compound, symmetry, method, result
La2CuAuP2, P-6m2, ML-r2SCAN+rVV10, unscreened Drude ħω_p 2.04 eV
ScMgRhAg, F-43m, ML-DFT (r2SCAN), first (lowest) plasmon energy 11.6 eV